Estimated by a model fitted to DFT

With surrogate r2SCAN+rVV10, we obtain for Pm-3m VTc(110) on Pm-3m TbZn(111) a work of separation of 3.39 J/m².
Calculations on Pm-3m ScRh3(100) on Fm-3m YB12(110) with surrogate r2SCAN+rVV10 yield a work of separation of 4.76 J/m².
Calculations on cubic HfO2(110) covered by hexagonal VB2(10-11) with surrogate r2SCAN+rVV10 (remark: this method failed a lab check: work of separation) yield a work of separation of 1.4 J/m².
With surrogate r2SCAN+rVV10, we obtain for cubic Li2Te(111) covered by hexagonal Pt2Si3(0001) (remark: this method failed a lab check: work of separation) a work of separation of 0.87 J/m².
Calculations on defect chalcopyrite ZnIn2Te4(100) covered by brownmillerite Ba2In2O5(100) with surrogate r2SCAN+rVV10 yield a work of separation of 1.32 J/m².
With surrogate r2SCAN+rVV10, we obtain for cubic NaCl(110) covered by CsCl-type SmRh(100) (remark: this method failed a lab check: work of separation) a work of separation of 0.74 J/m².
Calculations on P21212 Pd7Se4(110) on I4/mmm Pt2Si(112) with surrogate r2SCAN+rVV10 yield a work of separation of 2.36 J/m².
Calculations on P63/mmc Mg(0001) on C2/c CaAl4O7(110) with surrogate r2SCAN+rVV10 (remark: this method failed a lab check: work of separation) yield a work of separation of 1.37 J/m².
With surrogate r2SCAN+rVV10, we obtain for fcc Cu(100) covered by hexagonal TiB2(0001) a work of separation of 4.58 J/m².
Calculations on a film of Ta(110) on anti-CdI2-structured Nb2C(01−12) with surrogate r2SCAN+rVV10 (remark: this method has passed no lab check, and failed one on pairs that react) yield a work of separation of 3.95 J/m².
Calculations on F-43m NiMnSb(111) on R-3m Bi2Se3(0001) with surrogate r2SCAN+rVV10 (remark: this method failed a lab check: work of separation) yield a work of separation of 1.64 J/m².
Calculations on a film of V(110) on aluminium diboride-structured YB2(10−11) with surrogate r2SCAN+rVV10 (remark: this method has passed no lab check, and failed one on pairs that react) yield a work of separation of 3.74 J/m².
With surrogate r2SCAN+rVV10, we obtain for Pm-3n Nb3Sn(100) on I41/a SrMoO4(001) (remark: this method failed a lab check: work of separation) a work of separation of 1.69 J/m².
With surrogate r2SCAN+rVV10, we obtain for tetragonal Nb4N5(001) covered by hexagonal LaZn5(11-21) a work of separation of 2.15 J/m².
With surrogate r2SCAN+rVV10, we obtain for C2/m Al2O3(100) on Fm-3m CeO2(110) a work of separation of 1.14 J/m².
With surrogate r2SCAN+rVV10, we obtain for Fd-3m ZrMo2(110) on I-42d CuBSe2(101) (remark: this method failed a lab check: work of separation) a work of separation of 2.97 J/m².
With surrogate r2SCAN+rVV10, we obtain for trigonal Te(10-10) covered by tetragonal Ca4Sb2O(001) a work of separation of 0.61 J/m².
Calculations on hexagonal ZnO(10-10) covered by tetragonal MoO2(100) with surrogate r2SCAN+rVV10 (remark: this method failed a lab check: work of separation) yield a work of separation of 0.56 J/m².
With surrogate r2SCAN+rVV10, we obtain for trigonal Er2O2Se(0001) covered by bcc W(110) (remark: this method failed a lab check: work of separation) a work of separation of 1.87 J/m².
Calculations on tetragonal MgH2(100) covered by cubic LaMg(100) with surrogate r2SCAN+rVV10 (remark: this method failed a lab check: work of separation) yield a work of separation of 1.21 J/m².
With surrogate r2SCAN+rVV10, we obtain for orthorhombic KCuO2(110) covered by orthorhombic Sr2Ta2O7(010) a work of separation of 0.66 J/m².
With surrogate r2SCAN+rVV10, we obtain for rhombohedral Ti5Al2C3(0001) covered by cubic LaRh2(110) a work of separation of 4.15 J/m².
With surrogate r2SCAN+rVV10, we obtain for trigonal La2O2S(01-11) covered by cubic ScPd3(100) (remark: this method failed a lab check: work of separation) a work of separation of 1.57 J/m².
With surrogate r2SCAN+rVV10, we obtain for P4/mcc TaTe4(100) on Fd-3m LiGa(100) a work of separation of 1.03 J/m².
With surrogate r2SCAN+rVV10, we obtain for a film of Cu3Au(111) on Ti-terminated 211 MAX-structured Ti2AlN(0001) (remark: this method has passed no lab check, and failed one on pairs that react) a work of separation of 4.27 J/m².
Calculations on orthorhombic Bi2TeO6(010) covered by tetragonal SnO(001) with surrogate r2SCAN+rVV10 yield a work of separation of 1.37 J/m².
Calculations on Im-3m Mo(100) on P63/mmc Co(10-11) with surrogate r2SCAN+rVV10 yield a work of separation of 4.55 J/m².
With surrogate r2SCAN+rVV10, we obtain for cubic K2PtCl6(100) covered by cubic BaS(100) a work of separation of 0.34 J/m².
With surrogate r2SCAN+rVV10, we obtain for orthorhombic ThSe2(100) covered by hexagonal PtSn(10-11) (remark: this method failed a lab check: work of separation) a work of separation of 1.16 J/m².
With surrogate r2SCAN+rVV10, we obtain for α-Ga(001) covered by tetragonal Ta2Ni(110) a work of separation of 3.71 J/m².
With surrogate r2SCAN+rVV10, we obtain for Im-3m Mo(111) on Pm-3m NdHg(111) a work of separation of 3.22 J/m².
With surrogate r2SCAN+rVV10, we obtain for Pm-3m CoAl(110) on P63/mmc Nd(0001) a work of separation of 3.06 J/m².